Estimates, from a fitted model

# ML-estimated bandgap [eV]
Cu2ZnSn0.6Si0.4S4 = 1.89
Rb2Ca2Se3O12 = 4.78
HgClI = 3.11
Cd6Sb7 = 0.45
Zr0.92Ti0.08S3 = 1.85
GdNaSe2 = 3.02
Li2Pb3OF12 = 4.07
Sm3TlS3O3 = 2.22